Surrogate-model predictions for real and hypothetical materials (not simulated directly).

Within ML-HSE06, interstitial O in Sr2Hf7O16 (R-3) (remark: further charges may be stable) is found to have a (+/0) thermodynamic transition level above the valence band edge of 0.78 eV.